Estimates, from a fitted model

compound | ML-estimated elastic constant C13 [GPa]
manganese silicide (MnSi2): 73
intermetallic GdNiMg5: 33.2
GeO: 10.7
hexagonal lithium nickel fluoride (LiNiF3) (P63/mmc): 54
TiPd2: 125
intermetallic VCu2: 99
Fe2SO2: 62
TaAl6BS13: 25.1
intermetallic Mn1.48Sn2.52: 25.9
tetragonal indium nitride (InN3) (I4/mcm): 42.1
Li3FeB3H14: 12.6
cadmium indium nickel sulfide (Cd3In4Ni6S10): 56
tetragonal Li2Te0.4W0.6O4 (I41/amd): 52
Mo5SiC2: 199
LaAlS3 (R-3c): 54
rubidium lead oxide (Rb8PbO6): 19.1
CsO3: 7.1
In0.66B0.34N: 119
cerium nitride (Ce3N4): 81
lutetium germanide (Lu2Ge17): 51
ZrO1.1623Pt0.8077: 148